Learned estimates of DFT results for possibly hypothetical materials (not simulated directly).

At the ML-DFT-r2SCAN level, amorphous B37K35Si22Al6 oxide (remark: a learned potential made the glass) shows a static dielectric constant of 5.62.
According to ML-DFT-r2SCAN, melt-quenched amorphous silicon zirconium magnesium oxynitride (Zr/(Si+Zr+Mg) = 0.2, Mg/(Si+Zr+Mg) = 0.14, N/(N+O) = 0.1) (remark: a learned potential made the glass) has a static dielectric constant of 7.7.
At the ML-DFT-r2SCAN level, melt-quenched amorphous In0.63Ga0.32Sn0.05Ox (remark: a learned potential made the glass) shows a static dielectric constant of 14.8.
According to ML-DFT-r2SCAN, melt-quenched amorphous Hf0.87Ti0.08La0.05O1.97 (remark: a learned potential made the glass) has a static dielectric constant of 20.1.
According to ML-DFT-r2SCAN, amorphous Ga29Ti27Te25Mg19 oxide (remark: a learned potential made the glass) has a static dielectric constant of 16.6.
According to ML-DFT-r2SCAN, amorphous Y63La37 oxide (remark: a learned potential made the glass) has a static dielectric constant of 21.1.
According to ML-DFT-r2SCAN, amorphous Sc76Hf24 oxynitride with 36% N (remark: a learned potential made the glass) has a static dielectric constant of 23.6.
At the ML-DFT-r2SCAN level, melt-quenched amorphous Se0.43As0.42In0.15 (remark: a learned potential made the glass) shows a static dielectric constant of 16.3.
At the ML-DFT-r2SCAN level, melt-quenched amorphous Te0.57W0.26Si0.17O2.26 (remark: a learned potential made the glass) shows a static dielectric constant of 17.1.
According to ML-DFT-r2SCAN, melt-quenched amorphous Al0.47Ta0.34Hf0.19O1.94 (remark: a learned potential made the glass) has a static dielectric constant of 13.6.
At the ML-DFT-r2SCAN level, melt-quenched amorphous La0.46Hf0.34Sc0.2O1.67 (remark: a learned potential made the glass) shows a static dielectric constant of 22.5.
According to ML-DFT-r2SCAN, melt-quenched amorphous Te0.55Ag0.18Ga0.16Si0.11 (remark: a learned potential made the glass) has a static dielectric constant of 19.0.